KNaB$_{6}$Cl$_{10}$F$_{10}$ in P3 / ML-HSE06 / refractive index 1.425
CaCdGa$_{4}$S$_{8}$ in P$\bar{4}$ / ML-r2SCANh, of the electrons alone, at long wavelengths / refractive index 2.18